Estimates for ideal, clean interfaces

| formula | method | remark | work of separation [J/m²] |
|---|---|---|---|
| film of hexagonal Pt$_{2}$Si$_{3}$(0001) on tetragonal Sr$_{4}$P$_{2}$O(001) | estimated r2SCAN+rVV10 | this method failed a lab check: work of separation | 1.7 |
| film of CrB-type TaB(001) on tetragonal Hf$_{2}$Ge(101) | estimated r2SCAN+rVV10 | - | 4.3 |
| Fm-3m YSe(100) on F-43m CuBr(110) | estimated r2SCAN+rVV10 | this method failed a lab check: work of separation | 0.5 |
| film of fcc Pd(110) on rhombohedral Ti$_{5}$Al$_{2}$C$_{3}$(0001) | estimated r2SCAN+rVV10 | - | 5.3 |
| Fd-3m LaMg2(111) on P-3m1 PtTe2(0001) | estimated r2SCAN+rVV10 | - | 1.6 |
| film of cubic MgPd(111) on hexagonal Nb$_{5}$N$_{6}$(0001) | estimated r2SCAN+rVV10 | - | 2.2 |
| film of rock-salt GdSb(100) on orthorhombic PtGe$_{2}$(110) | estimated r2SCAN+rVV10 | - | 1.4 |
| film of hexagonal Dy(10-10) on orthorhombic HfSi$_{2}$(021) | estimated r2SCAN+rVV10 | - | 3 |
| film of tetragonal Mo$_{2}$B(001) on cubic CaSe(100) | estimated r2SCAN+rVV10 | this method failed a lab check: work of separation | 1.3 |
| Pm-3m TmIn3(100) on Pm-3m ThTe(111) | estimated r2SCAN+rVV10 | - | 1.9 |
| Imm2 Cu2SnTe3(121) on Fm-3m Pd(100) | estimated r2SCAN+rVV10 | - | 2.7 |
| film of hexagonal La(0001) on cubic SrTl(111) | estimated r2SCAN+rVV10 | - | 1.6 |
| film of cubic BaSnO$_{3}$(100) on cubic LiBr(100) | estimated r2SCAN+rVV10 | - | 0.9 |
| film of CsCl-type TbZn(100) on CsCl-type NdZn(111) | estimated r2SCAN+rVV10 | - | 2.8 |
| film of tetragonal TaTe$_{4}$(100) on trigonal Ta$_{2}$C(10-10) | estimated r2SCAN+rVV10 | - | 2.6 |
| P63/mmc Zr(10-11) on I4/mmm La2BiO2(103) | estimated r2SCAN+rVV10 | - | 2.1 |
| film of orthorhombic CrB(010) on cubic SrTe(100) | estimated r2SCAN+rVV10 | this method failed a lab check: work of separation | 1.3 |
| film of antiperovskite Sr$_{3}$BiN(110) on skutterudite IrSb$_{3}$(110) | estimated r2SCAN+rVV10 | - | 1.4 |
| P-1 HfZrO4(101) [baddeleyite (-101)] on R-3m RbSmSe2(10-11) | estimated r2SCAN+rVV10 | - | 0.9 |
| film of monoclinic Ta$_{2}$Te$_{3}$(20-1) on rhombohedral PtTe(0001) | estimated r2SCAN+rVV10 | - | 0.4 |
| interface between NiAl(110) and SiO$_{2}$(001) (α-cristobalite structure) | estimated r2SCAN+rVV10 | this method failed a lab check: a work of adhesion's change between two substrates | 2 |
| film of fcc Rh(111) on cubic LaPt$_{2}$(111) | estimated r2SCAN+rVV10 | - | 4.1 |
| film of hcp Lu(10-11) on hexagonal Pd$_{2}$Si(10-10) | estimated r2SCAN+rVV10 | - | 3.9 |
| film of bcc W(110) on rhombohedral LaCuO$_{2}$(01-12) | estimated r2SCAN+rVV10 | this method failed a lab check: work of separation | 1.9 |
| interface between Bi(0001) and KBr(001) (rock salt type) | estimated r2SCAN+rVV10 | this method failed a lab check: a work of adhesion's change between two substrates | 0.2 |
| film of hcp Er(10-10) on orthorhombic Zr$_{3}$AlN(001) | estimated r2SCAN+rVV10 | - | 2.7 |
| film of tetragonal V$_{5}$Si$_{3}$(100) on orthorhombic SrCaSi(100) | estimated r2SCAN+rVV10 | this method failed a lab check: work of separation | 2.1 |
| film of cubic YPt$_{3}$(100) on tetragonal Cu$_{2}$CdGeSe$_{4}$(001) | estimated r2SCAN+rVV10 | this method failed a lab check: work of separation | 1.8 |
| film of antiperovskite Ti$_{3}$AlN(111) on cubic BaNbO$_{3}$(100) | estimated r2SCAN+rVV10 | - | 2.8 |
| interface between V(110) and ZrO2-terminated BaZrO$_{3}$(001) (cubic perovskite type) | estimated r2SCAN+rVV10 | this method failed a lab check: a work of adhesion's change between two substrates | 1.9 |
| film of hexagonal Zr(0001) on cubic ScAs(100) | estimated r2SCAN+rVV10 | - | 2.7 |
| film of stannite Cu$_{2}$CdGeTe$_{4}$(001) on tetragonal Cu$_{2}$CdSiTe$_{4}$(001) | estimated r2SCAN+rVV10 | - | 0.6 |